Neural-network predictions (not first-principles results).

calcium oxide in Fm-3m, (100) slab
functional: ML-GGA-PBEsol
surface formation energy: 0.76 J/m2

V4KO10F in Cmc21, (110) slab
functional: ML-r²SCAN
surface formation energy: 0.28 J/m2

OsNa3H7 in P42/mnm, (100) slab
functional: ML-r²SCAN
surface formation energy: 0.33 J/m2

cobalt(III) oxide in Imm2, (100) slab
functional: ML-r²SCAN
surface formation energy: 0.97 J/m2

VNiTe2 in I4/mcm, (001) slab
functional: ML-r2SCAN+D4
surface formation energy: 0.15 J/m2

Al4Sb3P in P-43m, (310) surface
functional: ML-r2SCAN+rVV10
surface formation energy: 0.98 J/m2

Pd4Cu2Hg2Sb in Cmmm, (131) surface
functional: ML-r²SCAN
surface formation energy: 0.87 J/m2

Mn23Mg12SrO36 in Cm, (010) slab
functional: ML-r²SCAN
surface formation energy: 1.13 J/m2

PtZr2BO3 in Cmcm, (021) slab
functional: ML-r²SCAN
surface formation energy: 1.17 J/m2

SnCuSc in P63mc, (0001) slab
functional: ML-r²SCAN
surface formation energy: 1.49 J/m2

Ag3SbSe4 in Pmn21, (110) surface
functional: ML-r2SCAN+rVV10
surface formation energy: 0.27 J/m2

Zn3Mg8GeTe12 in P1, (013) slab
functional: ML-r2SCAN+rVV10
surface formation energy: 0.42 J/m2

Pt2CoTe4 in C2/m, (110) slab
functional: ML-r²SCAN
surface formation energy: 0.38 J/m2

Hf2SnB2 in P4/mbm, (111) surface
functional: ML-r²SCAN
surface formation energy: 1.64 J/m2

GaTi6Ge in P-6m2, (20-21) slab
functional: ML-r²SCAN
surface formation energy: 1.95 J/m2

LaMgB3O7 in Cmme, (110) surface
functional: ML-r²SCAN
surface formation energy: 1.22 J/m2

C12H12CaN2O8 in P21/c, (010) slab
functional: ML-r2SCAN+rVV10
surface formation energy: 0.28 J/m2

nickel dichromate in P63/m, (41-50) slab
functional: ML-r2SCAN+U
surface formation energy: 0.32 J/m2

Al4CdAs4S in I-4, (120) slab
functional: ML-r2SCAN+rVV10
surface formation energy: 0.87 J/m2

Ga2CoSn in F-43m, (331) surface
functional: ML-r²SCAN
surface formation energy: 0.56 J/m2

AlGaSmLaO6 in Pc, (010) slab
functional: ML-r²SCAN
surface formation energy: 1.45 J/m2

MgO in Cmmm, (100) surface
functional: ML-r²SCAN
surface formation energy: 0.96 J/m2

CaLuO(BO3) in Pnma, (001) surface
functional: ML-r²SCAN
surface formation energy: 0.94 J/m2

Bi7Na3K3Te14 in P3m1, (11-20) slab
functional: ML-r2SCAN+rVV10
surface formation energy: 0.41 J/m2